Values estimated by a neural network for real and hypothetical materials (not first-principles results).

amorphous N92Y8 oxynitride with 35% N
functional: ML-r2SCAN
remark: a learned potential made the glass
εs: 7.10